Machine-learning estimates, not calculations

cubic TiRu(111)/hexagonal Pm(0001) by surrogate r2SCAN+rVV10 → W_sep 3.6 J/m²
tetragonal MgH₂(110)/cubic LiAlGe(110) by surrogate r2SCAN+rVV10 → W_sep 0.7 J/m²
cubic Li(100)/tetragonal Zr₃Si(100) by surrogate r2SCAN+rVV10 → W_sep 1.8 J/m²
Li(110) on RuB2(110) (ruthenium diboride structure) by surrogate r2SCAN+rVV10 (remark: this method has passed no lab check, and failed one on pairs that react) → W_sep 2.7 J/m²
cubic Na(110)/rhombohedral ZrCl₂(0001) by surrogate r2SCAN+rVV10 (remark: this method failed a lab check: work of separation) → W_sep 0.2 J/m²
monoclinic V₂O₅(001)/rhombohedral MoS₂(0001) by surrogate r2SCAN+rVV10 → W_sep 0.2 J/m²
hexagonal C(0001)/tetragonal Cu₂HgGeS₄(110) by surrogate r2SCAN+rVV10 (remark: this method failed a lab check: work of separation) → W_sep 0.2 J/m²
hexagonal LiPd(101̄1)/tetragonal TiAl₃(001) by surrogate r2SCAN+rVV10 → W_sep 3.2 J/m²